Estimated by a model fitted to DFT

estimated r2SCAN+rVV10 gives CaHCl (001) (P4/nmm) with a GaSb (100) (F-43m) overlayer an interfacial work of separation of 0.18 J/m2.
estimated r2SCAN+rVV10 predicts that BAsO₄ (100) (I-4) with a Ti (10-11) (P6₃/mmc) overlayer (remark: this method failed a lab check: work of separation) has an interfacial work of separation of 4.99 J/m2.
estimated r2SCAN+rVV10 gives P-3m1 PtSe2(0001) on P21/c MoO2(10-1) an interfacial work of separation of 0.29 J/m2.
estimated r2SCAN+rVV10 gives P21/m Ir4Si5(001) on P63/mmc Tl(0001) an interfacial work of separation of 1.68 J/m2.
estimated r2SCAN+rVV10 gives BaTiO₃ (100) (P4mm) with a Ca₄As₂O (001) (I4/mmm) overlayer an interfacial work of separation of 1.37 J/m2.
estimated r2SCAN+rVV10 predicts that Sr₂B₂O₅ (001) (P2₁/c) with a Pr₂O₂S (01-11) (P-3m1) overlayer has an interfacial work of separation of 0.85 J/m2.
estimated r2SCAN+rVV10 predicts that P42/mnm V8N(110) on Fm-3m Ir(100) has an interfacial work of separation of 6.2 J/m2.
estimated r2SCAN+rVV10 predicts that Pnma ZrGe(001) on Im-3m Na(110) has an interfacial work of separation of 1.02 J/m2.
estimated r2SCAN+rVV10 gives TmIn₃ (100) (Pm-3m) with a Bi (0001) (R-3m) overlayer an interfacial work of separation of 0.94 J/m2.
estimated r2SCAN+rVV10 gives Co₂MnSn (100) (Fm-3m) with a Nb₄N₅ (001) (I4/m) overlayer an interfacial work of separation of 3.59 J/m2.
estimated r2SCAN+rVV10 gives I41md NbAs(001) on I4/mmm Y2BiO2(101) an interfacial work of separation of 2.17 J/m2.
estimated r2SCAN+rVV10 gives Ca₃BN₃ (110) (P4/mmm) with a C (0001) (P6₃/mmc) overlayer (remark: this method failed a lab check: work of separation) an interfacial work of separation of 0.36 J/m2.